Estimates for ideal, clean interfaces

Within ML-r2SCAN+rVV10, a cubic FeNi3(110)/cubic Rb2PtCl6(110) junction (remark: this method failed a lab check: work of separation) is found to have an ideal work of separation of 0.94 J m-2.
a cubic HoTe(100)/hexagonal Mo2GaC(0001) junction was studied in ML-r2SCAN+rVV10, where its ideal work of separation equals 2.46 J m-2.
Within ML-r2SCAN+rVV10, a hexagonal MoC(11-20)/orthorhombic ZnGeN2(010) junction (remark: this method failed a lab check: work of separation) is found to have an ideal work of separation of 3.04 J m-2.
a L12 ScRh3(110)/SiC(110) [F-43m] junction was studied in ML-r2SCAN+rVV10 (remark: this method failed a lab check: work of separation), where its ideal work of separation equals 3.79 J m-2.
P63/mmc Ti(10-10) on Pm-3m LuPd(100) was studied in ML-r2SCAN+rVV10, where its ideal work of separation equals 3.55 J m-2.
Within ML-r2SCAN+rVV10, an orthorhombic BaAg2(011)/hexagonal MoN(11-20) junction is found to have an ideal work of separation of 1.68 J m-2.
Within ML-r2SCAN+rVV10, the TiSi2(111) (C49 structure)–Ga(010) interface (remark: this method has passed no lab check, and failed one on pairs that react) is found to have an ideal work of separation of 1.79 J m-2.
Within ML-r2SCAN+rVV10, Pnma Sr3GeO(010) on I4/mmm Ba4Sb2O(001) is found to have an ideal work of separation of 0.87 J m-2.
I4/mmm HfH2(101) on P63/mmc Sm(0001) was studied in ML-r2SCAN+rVV10, where its ideal work of separation equals 2.12 J m-2.
a hexagonal Nb2GaC(0001)/hexagonal LaSeF(10-12) junction was studied in ML-r2SCAN+rVV10 (remark: this method failed a lab check: work of separation), where its ideal work of separation equals 2 J m-2.
Within ML-r2SCAN+rVV10, an orthorhombic Y4C5(010)/α-Ta(110) junction is found to have an ideal work of separation of 3.84 J m-2.
a hexagonal TaSi2(10-10)/orthorhombic Y3Ge4(001) junction was studied in ML-r2SCAN+rVV10, where its ideal work of separation equals 2.61 J m-2.
Within ML-r2SCAN+rVV10, a bcc Na(110)/monoclinic Nb6C5(110) junction is found to have an ideal work of separation of 1.4 J m-2.
Within ML-r2SCAN+rVV10, a cubic BP(110)/perovskite CaSnO3(100) junction is found to have an ideal work of separation of 2.38 J m-2.
a hexagonal GaS(0001)/tetragonal MgF2(101) junction was studied in ML-r2SCAN+rVV10, where its ideal work of separation equals 0.22 J m-2.
an AlB2-type YSi2(11-20)/orthorhombic V3B4(112) junction was studied in ML-r2SCAN+rVV10, where its ideal work of separation equals 2.72 J m-2.
Within ML-r2SCAN+rVV10, P4/nmm ZrSiS(001) on P4/mmm TiAl(001) is found to have an ideal work of separation of 2.88 J m-2.
Pm-3m TmAu(100) on P21/c LaVO4(001) was studied in ML-r2SCAN+rVV10 (remark: this method failed a lab check: work of separation), where its ideal work of separation equals 2.14 J m-2.
Within ML-r2SCAN+rVV10, a bcc Li(110)/tetragonal BaTiO3(110) junction (remark: this method failed a lab check: work of separation) is found to have an ideal work of separation of 1.61 J m-2.
the Bi2O3(−101) (bismite type)–Mg(0001) interface was studied in ML-r2SCAN+rVV10 (remark: this method failed a lab check: a work of adhesion's change between two substrates), where its ideal work of separation equals 1.1 J m-2.
Within ML-r2SCAN+rVV10, the Al-terminated LiAlO2(101) (γ-LiAlO2 type)–Sc(0001) interface (remark: this method failed a lab check: a work of adhesion's change between two substrates) is found to have an ideal work of separation of 2.55 J m-2.
Ga(010) on Ti-ended Ti2AlC(0001) (211 MAX structure) was studied in ML-r2SCAN+rVV10 (remark: this method has passed no lab check, and failed one on pairs that react), where its ideal work of separation equals 3.79 J m-2.
a cubic LuRh2(100)/spinel MgIn2S4(100) junction was studied in ML-r2SCAN+rVV10 (remark: this method failed a lab check: work of separation), where its ideal work of separation equals 2.89 J m-2.
a trigonal Li2ZrF6(10-11)/trigonal MgBr2(0001) junction was studied in ML-r2SCAN+rVV10, where its ideal work of separation equals 0.15 J m-2.